Surrogate-model predictions

ML-predicted HSE06 run on hexagonal GaN, Zr_Ga–Li_i center finished: binding energy (positive if they attract) (between neutral defects) = -0.37 eV
estimated HSE06 run on baddeleyite-type HfO2, C_Hf–P_Hf center finished: binding energy (positive if they attract) (C_Hf(+3) + P_Hf(+1) → C_Hf–P_Hf(+4)) = 0.9 eV
ML-HSE06 run on alpha-Al2O3 [R-3c], K_i–N_i center finished: binding energy (positive if they attract) (Fermi level at mid-gap) = 0.95 eV
surrogate HSE06 run on alpha-BeO, Ga_Be–F_i center finished: binding energy (positive if they attract) (Ga_Be(+1) + F_i(0) → Ga_Be–F_i(+1)) = 0.17 eV
surrogate HSE06 run on zinc-blende CdTe [F-43m], Be on Cd's site next to interstitial F finished: binding energy (positive if they attract) (Be_Cd(0) + F_i(+1) → Be_Cd–F_i(+1)) = 0.24 eV
surrogate HSE06 run on wurtzite AlN [P63mc], Ge on Al's site next to Mn on Al's site finished: binding energy (positive if they attract) (Ge_Al(+1) + Mn_Al(+1) → Ge_Al–Mn_Al(+2)) = -0.46 eV
ML-predicted HSE06 run on CaF2 [Fm-3m], Mg on Ca's site next to interstitial Mn finished: binding energy (positive if they attract) (Fermi level at the conduction band's bottom) = 0.37 eV
surrogate HSE06 run on hexagonal La2O3 [P-3m1], As on La's site next to interstitial F finished: binding energy (positive if they attract) (As_La(+2) + F_i(0) → As_La–F_i(+2)) = 0.35 eV
surrogate HSE06 run on 3C-SiC, S-for-C substitution complexed with a vanadium-for-Si substitution finished: binding energy (positive if they attract) (Fermi level at the valence band's top) = -0.13 eV
ML-HSE06 run on zinc-blende ZnTe, Be_Zn–Mg_Zn center finished: binding energy (positive if they attract) (Be_Zn(0) + Mg_Zn(0) → Be_Zn–Mg_Zn(0)) = 0.08 eV
estimated HSE06 run on wurtzite ZnO [P63mc], In_Zn–N_i center finished: binding energy (positive if they attract) (In_Zn(+1) + N_i(-1) → In_Zn–N_i(0)) = 0.79 eV
ML-predicted HSE06 run on cassiterite (SnO2), Al_Sn–C_O center finished: binding energy (positive if they attract) (Al_Sn(-1) + C_O(+6) → Al_Sn–C_O(+5)) = 3.79 eV